# Values estimated by a neural network for known or invented materials

[ML-r2SCAN with HSE06 band edges] cadmium germanium diarsenide [I-42d, #122], point defect As_i, at the allowed chemical potentials that minimize its formation energy (remark: further charges may be stable): formation energy with the Fermi level at midgap = 2.45 eV
[an ML model of the study of a defect (r2SCAN+rVV10, against HSE06's band edges)] MgCdSe2 [P-4m2, #115], point defect As_Se (remark: further charges may be stable): ΔHf of the defect at EF = E_VBM + Eg/2 in its most favorable growth limit = 1.30 eV
[ML-r2SCAN+rVV10 with HSE06 band edges] silicon(IV) oxide [P21/c, #14], point defect F_O, at the allowed chemical potentials that minimize its formation energy (remark: further charges may be stable): formation energy with the Fermi level at midgap = 0.94 eV
[ML-r2SCAN+rVV10 with HSE06 band edges] CsDyS4 [P4/nbm, #125], point defect F_S, at the allowed chemical potentials that minimize its formation energy (remark: further charges may be stable): formation energy with the Fermi level at midgap = 1.34 eV